README: all listed values are machine-learned estimates of what the stated method would give and should not be cited as calculations or measurements. Some random noise has been added.

For a system consisting of the defect in diamond cubic Si (Fd-3m) made by adding the chlorine interstitial to the dopant-decorated vacancy Zn2V, the ML-estimated hybrid DFT (HSE06) attachment energy (one extra neutral interstitial joining a neutral cluster, positive if bound) is 4.4 eV.
The entry for the defect in silicon-I made by adding iron at an interstitial site to the vacancy-dopant cluster Ge4V records the ML-estimated hybrid DFT (HSE06) interstitial trapping energy (energy before capture minus energy after, neutral charge states throughout) as 3.5 eV.
Using ML-estimated r2SCAN+rVV10, we find that the impurity-modified work of separation for Ni(001) bonded to RuO2(110) with sulfur at 2.6 atoms per nm² in between (remark: this method has passed no lab check, and failed one on pairs that react) is about 1.8 J m-2.
The ML-estimated DFT (r2SCAN) data give the segregation energy (energy change on moving the dopant from inside the semiconductor to its most stable interface site) for one palladium atom in an interstitial position at the interface between YSi (CrB type) and Ge(001) (remark: an idealized interface) as about -1.6 eV.
Modelling a single carbon atom replacing Si at the interface of La on SiGe(001) (remark: an idealized interface) with ML-estimated DFT (r2SCAN), one finds that the best-site segregation energy (interface minus semiconductor interior) is -1.54 eV.
